Machine-learning estimates, not calculations

* film of fcc silver(110) on hexagonal lithium phosphide (10-10): ML-estimated r2SCAN+rVV10 (remark: this method failed a lab check: work of separation) work per unit area to separate the interface into two free surfaces 1.03 J/m2
* film of fcc cobalt(110) on orthorhombic rhodium(III) oxide (001): ML-estimated r2SCAN+rVV10 (remark: this method failed a lab check: work of separation) work per unit area to separate the interface into two free surfaces 3.47 J/m2
* film of rhombohedral nickel carbide (01-12) on B20 PdGa(110): ML-estimated r2SCAN+rVV10 work per unit area to separate the interface into two free surfaces 3.83 J/m2
* film of fcc palladium(100) on tetragonal chromium dioxide (110): ML-estimated r2SCAN+rVV10 work per unit area to separate the interface into two free surfaces 1.77 J/m2
* film of zircon-type gadolinium vanadate (100) on orthorhombic calcium sulfate (001): ML-estimated r2SCAN+rVV10 work per unit area to separate the interface into two free surfaces 0.73 J/m2
* film of rutile ruthenium dioxide (100) on cubic LaCd(110): ML-estimated r2SCAN+rVV10 work per unit area to separate the interface into two free surfaces 3.72 J/m2
* film of cubic AuZn(110) on orthorhombic disilicon dinitride oxide (010): ML-estimated r2SCAN+rVV10 (remark: this method failed a lab check: work of separation) work per unit area to separate the interface into two free surfaces 1.51 J/m2
* rhodium(001) on Sr-terminated strontium stannate (010): ML-estimated r2SCAN+rVV10 (remark: this method failed a lab check: a work of adhesion's change between two substrates) reversible work per unit area to separate the interface into two free surfaces 1.23 J/m2
* tantalum(110) on hafnium silicate (101): ML-estimated r2SCAN+rVV10 (remark: this method failed a lab check: a work of adhesion's change between two substrates) reversible work per unit area to separate the interface into two free surfaces 1.8 J/m2
* I41/amd Sn(100) on Cmc21 Ag2GeS3(010): ML-estimated r2SCAN+rVV10 (remark: this method failed a lab check: work of separation) work per unit area to separate the interface into two free surfaces 0.75 J/m2
* film of rhombohedral antimony(0001) on CrB-type nickel monoboride (111): ML-estimated r2SCAN+rVV10 work per unit area to separate the interface into two free surfaces 1 J/m2
* film of cubic V3Ge(110) on orthorhombic aluminum tantalate (010): ML-estimated r2SCAN+rVV10 (remark: this method failed a lab check: work of separation) work per unit area to separate the interface into two free surfaces 2.44 J/m2
* C2/m BaBiO3(111) on Fddd Ag2SeO4(011): ML-estimated r2SCAN+rVV10 work per unit area to separate the interface into two free surfaces 0.93 J/m2
* F-43m BAs(110) on Fm-3m CaS(100): ML-estimated r2SCAN+rVV10 work per unit area to separate the interface into two free surfaces 0.36 J/m2
* film of Mn5Si3-type Y5Si3(0001) on c-BN(111)A: ML-estimated r2SCAN+rVV10 (remark: this method failed a lab check: work of separation) work per unit area to separate the interface into two free surfaces 2.58 J/m2
* film of hexagonal LaZn5(10-10) on hexagonal aluminum nitride (11-20): ML-estimated r2SCAN+rVV10 (remark: this method failed a lab check: work of separation) work per unit area to separate the interface into two free surfaces 1.74 J/m2